{"formula": "Ag2CdP8", "sg": "P21/c", "xc": "ML-HSE06 with spin-orbit coupling where it matters, averaged at 300 K, over all directions", "mean hole mass in HSE06 [mₑ]": 0.43}
{"formula": "Li4BaTe3", "sg": "R-3m", "xc": "ML-r2SCAN+rVV10", "hole mass [m_e]": 0.74}
{"formula": "TaSiSn2Br3O5", "sg": "P4", "xc": "ML-r2SCAN+rVV10", "hole mass [m_e]": 1.41}
{"formula": "lutetium tantalate", "sg": "P2/c", "xc": "ML-r²SCAN", "hole mass [m_e]": 2.30}
{"formula": "Ti3Pt4Bi4", "sg": "Pba2", "xc": "ML-r²SCAN", "hole mass [m_e]": 0.96}
{"formula": "V2OF8", "sg": "P-1", "xc": "ML-r2SCAN+U", "hole mass [m_e]": 16.2}
{"formula": "Li2Sn3Br8", "sg": "C2/m", "xc": "ML-r2SCAN+rVV10", "hole mass [m_e]": 1.18}
{"formula": "LaYFeVO6", "sg": "P21", "xc": "ML-r2SCAN+U", "hole mass [m_e]": 6.1}